Crystal  Space group  Case  Functional  Remark  Result
orthorhombic RbTmCdTe$_3$  #63  (130) surface plane  ML-r2SCAN+rVV10  -  surface energy per unit area 0.4 J/m^2
P6$_3$/mmc C(0001)/Pnna SnWO$_4$(010)  -  -  ML-r2SCAN+rVV10 with HSE06 band edges  this method failed a lab check  Schottky barrier to the conduction band 0.6 eV
Tc impurity in Mo at T = 550 K  -  -  ML-r²SCAN  -  segregation free energy at grain boundaries (ΔF$_{seg}$) -0.4 eV
HfGe on H-terminated diamond(001)  -  -  ML-r2SCAN with HSE06 band edges  this method failed a lab check  Schottky barrier to the conduction band 4.8 eV